These calculated values have been blurred a little, so none is exact

- bulk hexagonal BN, boron vacancy beside carbon replacing a nitrogen atom: approximate HSE06 (remark: C_N–v_B(+1) can rearrange into a lower defect; C_N–v_B can rearrange into a lower defect; v_B can rearrange into a lower defect) complex binding energy for total charge +1 5.15 eV